Surrogate-model predictions

At the estimated HSE06 level, the Re_Si-S_O complex in α-quartz SiO2 (remark: shallow levels aren't counted) shows a transition level above valence band (+1/0) of 4.27 eV.